{"formula": "LaOF(100) [P4/nmm]/Cu2O(110) [Pn-3m]", "xc": "ML-r²SCAN+rVV10 with HSE06 band edges", "valence band lineup (LaOF measured from Cu2O) [eV]": -2.29}
{"formula": "V3Mo", "sg": "Pm-3n", "xc": "ML-r²SCAN+rVV10", "predicted VBM–CBM gap [eV]": 0.00}
{"formula": "CsAs2Te4", "sg": "P-1", "case": "at 300 K", "xc": "ML-r²SCAN+rVV10", "phonon thermal conductivity of the isotopically pure crystal [W m⁻¹ K⁻¹]": 0.39}
{"formula": "BaO-GeO2-ZrO2 glass (31 mol% GeO2 and 15 mol% ZrO2, balance BaO)", "xc": "ML-r²SCAN+rVV10", "remark": "a learned potential made the glass", "per-atom formation energy [eV/atom]": -2.85}
{"formula": "V2P4N3", "sg": "Ibam", "xc": "ML-r²SCAN", "room-temperature resistivity [μΩ-cm]": 70}
{"formula": "BiMnO(SbO4)", "sg": "P-1", "case": "(100) slab", "xc": "ML-r²SCAN+U", "E_vac − E_VBM [eV]": 4.59}
{"formula": "C2H3AgN4", "sg": "C2/c", "xc": "ML-r²SCAN+rVV10", "ΔH_f [eV/atom]": 0.10}
{"formula": "LiCd2GaTe4", "sg": "I-42m", "case": "neutral gallium vacancy, at the Ga-rich extreme", "xc": "ML-r²SCAN+rVV10", "energy of formation [eV]": 3.44}
{"formula": "C2/c BiVO4(010) on P42/nmc HfO2(100), fit 3", "xc": "ML-r²SCAN+rVV10 with HSE06 band edges", "valence band lineup (BiVO4 measured from HfO2) [eV]": 0.32}
{"formula": "LaIr2Ga5", "sg": "Immm", "xc": "ML-r²SCAN", "ΔH_f [eV/atom]": -0.64}
{"formula": "Ba2Ni9B6", "sg": "R-3c", "xc": "ML-r²SCAN", "room-temperature resistivity [μΩ-cm]": 46.4}
{"formula": "barium metaborate (BaB2O4)", "sg": "Pccn", "case": "(001) slab", "xc": "ML-r²SCAN", "E_vac − E_VBM [eV]": 5.73}
{"formula": "stack with a mixed oxide of gallium (50%) and lutetium (50%) between amorphous SiO2 and amorphous HfO2", "xc": "ML-r²SCAN", "remark": "a learned potential made the glass; this method failed a lab check; the HfO2 is largely crystalline", "shift in threshold voltage [V]": -0.078}
{"formula": "junction between GaAs0.125Sb0.875 and AlAs0.3125P0.1875Sb0.5, coherently strained to (001)-oriented InP", "xc": "ML-HSE06 with spin–orbit coupling", "remark": "this method failed a lab check", "conduction band lineup (AlAs0.3125P0.1875Sb0.5 measured from GaAs0.125Sb0.875) [eV]": -0.06}
{"formula": "Sc5Zr2N9", "sg": "P4/mmm", "xc": "ML-r²SCAN", "ΔH_f [eV/atom]": -1.71}
{"formula": "amorphous Ta53Ti29Pb18 oxide", "xc": "ML-r²SCAN+rVV10", "remark": "a learned potential made the glass", "per-atom formation energy [eV/atom]": -2.92}
{"formula": "C(110) [Fd-3m]/SnO2(110) [P4_2/mnm] interface", "xc": "ML-r²SCAN+rVV10", "remark": "this method failed a lab check", "separation work [J/m^2]": 1.57}
{"formula": "LiYSiO4", "sg": "Pnma", "case": "hydrogen interstitial", "xc": "ML-r²SCAN with HSE06 band edges", "remark": "further charges may be stable", "(+/0) thermodynamic transition level above the valence band edge [eV]": 4.49}
{"formula": "InVO4", "sg": "I41/a", "case": "In migration by the vacancy mechanism, charge: 3, path: the easiest", "xc": "ML-r²SCAN on a learned potential's paths", "E_mig [eV]": 2.20}
{"formula": "Mn4Cr4CoSO14", "sg": "F-43m", "xc": "ML-HSE", "predicted VBM–CBM gap [eV]": 3.06}
{"formula": "Sc6BeCdSi2S14", "sg": "P6_3", "xc": "ML-HSE", "predicted VBM–CBM gap [eV]": 1.67}
{"formula": "Si0.67Sc0.33OxNy glass (N/(N+O) = 0.4)", "xc": "ML-r²SCAN", "remark": "a learned potential made the glass", "predicted bandgap energy with band tails included [eV]": 3.08}
{"formula": "stack with a mixed oxide of germanium (50%) and vanadium (50%) between amorphous SiO2 and amorphous HfO2", "xc": "ML-r²SCAN", "remark": "a learned potential made the glass; this method failed a lab check; the HfO2 is largely crystalline", "shift in threshold voltage [V]": -0.179}
{"formula": "Ni3TaB6", "sg": "C2/m", "xc": "ML-r²SCAN", "predicted VBM–CBM gap [eV]": 0.00}
{"formula": "La3LuMoO8", "sg": "Cmc2_1", "case": "T/K = 300", "xc": "ML-r²SCAN", "phonon thermal conductivity of the isotopically pure crystal [W m⁻¹ K⁻¹]": 3.01}
{"formula": "Ba8InSn2", "sg": "C2/m", "xc": "ML-r²SCAN", "shear modulus G [GPa]": 9.6}
{"formula": "AgZn2InS4", "sg": "I-42m", "case": "substitutional hydrogen impurity at the sulfur site, growth conditions giving the lowest defect formation energy", "xc": "ML-r²SCAN with HSE06 band edges", "remark": "further charges may be stable", "formation energy for E_F in the middle of the band gap [eV]": 1.70}
{"formula": "TaRh2Be", "sg": "Fm-3m", "xc": "ML-r²SCAN", "bulk modulus B_0 [GPa]": 236}
{"formula": "1L MoSSe (Se side down) supported on Ru(10-11)", "xc": "ML-r²SCAN+rVV10 with HSE06 band edges", "remark": "this method failed a lab check", "Schottky barrier height for electrons [eV]": 0.98}
{"formula": "ErBi2O4Cl", "sg": "P4/mmm", "case": "(102) slab, from the bulk band edges", "xc": "ML-r²SCAN", "remark": "4f levels left out", "E_vac − E_VBM [eV]": 6.00}
{"formula": "Ge4As2Te7(0001) [R-3m]/YScO3(110) [Pnma]", "xc": "ML-r²SCAN+rVV10 with HSE06 band edges", "valence band lineup (Ge4As2Te7 measured from YScO3) [eV]": 1.94}
{"formula": "Ga(010)/rock salt-structured CaO(001)", "xc": "ML-r²SCAN+rVV10", "remark": "this method failed a lab check", "ideal work of separation (W_sep) [J/m^2]": 0.66}